Machine-learning estimates, not calculations

tetragonal LaOCl(001)/tetragonal InGaP$_2$(001) [zincblende (100)] interface / ML-predicted r²SCAN+rVV10 / work of separation W$_{sep}$ 0.46 J/m^2
tetragonal TbVO$_4$(110)/tetragonal CaGeN$_2$(101) interface / ML-predicted r²SCAN+rVV10 / work of separation W$_{sep}$ 1.46 J/m^2
tetragonal HfH$_2$(112)/HfO$_2$(100) [Pca2$_1$] interface / ML-predicted r²SCAN+rVV10 (remark: this method failed a lab check: work of separation) / work of separation W$_{sep}$ 1.62 J/m^2
P42/mnm ZnF2(100) on I-42d AgInTe2(110) / ML-predicted r²SCAN+rVV10 / work of separation W$_{sep}$ 0.48 J/m^2
cubic NbO(110)/cubic YMg(110) interface / ML-predicted r²SCAN+rVV10 / work of separation W$_{sep}$ 2.06 J/m^2
cubic LiBr(100)/tetragonal ZnIn$_2$Se$_4$(100) interface / ML-predicted r²SCAN+rVV10 / work of separation W$_{sep}$ 0.15 J/m^2
I41md NbP(103) on R-3m LaCuO2(11-20) / ML-predicted r²SCAN+rVV10 (remark: this method failed a lab check: work of separation) / work of separation W$_{sep}$ 0.9 J/m^2
R-3m Sb(0001) on I4/mcm CuAl2(101) / ML-predicted r²SCAN+rVV10 / work of separation W$_{sep}$ 0.87 J/m^2
cubic ZrRu(100)/cubic ZnSe(110) interface / ML-predicted r²SCAN+rVV10 (remark: this method failed a lab check: work of separation) / work of separation W$_{sep}$ 2.21 J/m^2
Cu(111) on a LiYF$_4$(101) substrate / ML-predicted r²SCAN+rVV10 (remark: this method failed a lab check: a work of adhesion's change between two substrates) / work of separation W$_{sep}$ 0.43 J/m^2
cubic Fe$_3$O$_4$(100)/cubic Ge(100) interface / ML-predicted r²SCAN+rVV10 (remark: this method failed a lab check: work of separation) / work of separation W$_{sep}$ 1.5 J/m^2
Pm-3m HfIr3(111) on F-43m InSb(111)A / ML-predicted r²SCAN+rVV10 (remark: this method failed a lab check: work of separation) / work of separation W$_{sep}$ 2.52 J/m^2
tetragonal TiAl(101)/hexagonal MoN(10-11) interface / ML-predicted r²SCAN+rVV10 / work of separation W$_{sep}$ 3.93 J/m^2
hexagonal Mg(0001)/tetragonal BaCu$_2$O$_2$(001) interface / ML-predicted r²SCAN+rVV10 (remark: this method failed a lab check: work of separation) / work of separation W$_{sep}$ 1.28 J/m^2
cubic VIr$_3$(110)/monoclinic Y$_2$MoO$_6$(100) interface / ML-predicted r²SCAN+rVV10 (remark: this method failed a lab check: work of separation) / work of separation W$_{sep}$ 2.33 J/m^2
Sr(111) on NbO(110) (niobium monoxide structure) / ML-predicted r²SCAN+rVV10 (remark: this method has passed no lab check, and failed one on pairs that react) / work of separation W$_{sep}$ 1.88 J/m^2
cubic ZrMo$_2$(100)/tetragonal NbGa$_3$(001) interface / ML-predicted r²SCAN+rVV10 / work of separation W$_{sep}$ 4.26 J/m^2
monoclinic Pt$_6$Si$_5$(001)/hexagonal Lu(10-11) interface / ML-predicted r²SCAN+rVV10 / work of separation W$_{sep}$ 4.51 J/m^2
cubic LaMg$_2$(100)/tetragonal InGaSb$_2$(100) [zincblende (110)] interface / ML-predicted r²SCAN+rVV10 (remark: this method failed a lab check: work of separation) / work of separation W$_{sep}$ 1.98 J/m^2
tetragonal Ta$_2$B(001)/cubic NbFeSb(100) interface / ML-predicted r²SCAN+rVV10 (remark: this method failed a lab check: work of separation) / work of separation W$_{sep}$ 4.11 J/m^2
Pd(001) on Al2SiO5(001) (andalusite structure) / ML-predicted r²SCAN+rVV10 (remark: this method failed a lab check: a work of adhesion's change between two substrates) / work of separation W$_{sep}$ 1.02 J/m^2
Co(0001) on B2O3(01−11) (trigonal boria structure) / ML-predicted r²SCAN+rVV10 (remark: this method failed a lab check: a work of adhesion's change between two substrates) / work of separation W$_{sep}$ 0.57 J/m^2
hexagonal AlTi$_4$N$_3$(0001)/tetragonal TaRu(101) interface / ML-predicted r²SCAN+rVV10 / work of separation W$_{sep}$ 4.9 J/m^2
cubic MgAl$_2$O$_4$(110)/rhombohedral Ba$_3$V$_2$O$_8$(01-12) interface / ML-predicted r²SCAN+rVV10 / work of separation W$_{sep}$ 1.48 J/m^2